README: all listed values are machine-learned estimates of what the stated method would give and should not be cited as calculations or measurements. Some random noise has been added.

Next is substitutional As on the O site next to substitutional Cl on the O site in rutile TiO$_{2}$ (P4$_{2}$/mnm), where ML-HSE06 puts the binding energy (positive if they attract) (between neutral defects) at 1.41 eV.
Property: binding energy Eb (> 0 is attractive) for neutral pair from neutral constituents; system: Ag_i–Mn_i in cubic BAs (F-43m); ML-HSE06 value: 0.8 eV.
When a Zn interstitial neighboring Fe incorporated on the B sublattice in c-boron nitride is treated with ML-HSE06, the binding energy of the complex (neutral pair from neutral constituents, energy cost of separating the pair) is 3.44 eV.
Method: ML-r2SCAN; property: segregation energy per dopant atom; structure: VSi₂ on Ge(110) with the Ru interstitial at the interface (remark: an idealized interface); value: -3.4 eV.
System: gold in an interstitial position next to titanium in an interstitial position in tetragonal germanium dioxide; functional: ML-HSE06; E_bind (energy cost of separating the pair) for neutral pair from neutral constituents: 1.3 eV.
In ML-r2SCAN, the segregation energy (dopant energy at the best interface site minus that inside the semiconductor) associated with Mg substituting for Ge sitting between the La film and the Ge(111) surface (remark: an idealized interface) is -2.9 eV.
System: a defect pair of a substitutional rhenium impurity at the aluminum site and tungsten in an interstitial position in alpha-Al$_2$O$_3$; functional: ML-HSE06; complex binding energy (neutral pair from neutral constituents, positive = bound): about 3.4 eV.
Note on vanadium at an interstitial site at the buried interface of Ag-covered Ge(100) (remark: an idealized interface): segregation energy per atom (most stable interface position minus a position inside the semiconductor) with ML-r2SCAN is -2.2 eV.
Note that the ML-r2SCAN best-site segregation energy (interface minus semiconductor interior) for substitutional Zn at the plane of contact between TaC (rock salt) and Si(110) (remark: an idealized interface) is about -1.47 eV.
Based on ML-HSE06, the binding energy E<sub>b</sub> (neutral defects, positive if bound) for Ti on Sn's site next to interstitial Pt in alpha-SnO (P4/nmm) is estimated at 1.30 eV.
We consider the As-on-Si substitution at the interface of LaGe (relaxed from COD 7222537) on Si(110) (remark: an idealized interface), for which the ML-r2SCAN dopant segregation energy (positive if the dopant prefers the semiconductor interior to every interface site) is about -1.1 eV.
The predicted binding energy of the added interstitial for the defect in diamond-cubic Ge made by adding Ru at an interstitial site to the vacancy-centred GaV cluster (remark: all defects neutral), using ML-HSE06, is 3.6 eV.
Modelling Sc on Ge's site next to interstitial vanadium in zinc-blende SiGe (F-43m, an ordered alloy) with ML-HSE06, one finds that the pairing energy for neutral defects (isolated defects minus complex) is 1.9 eV.
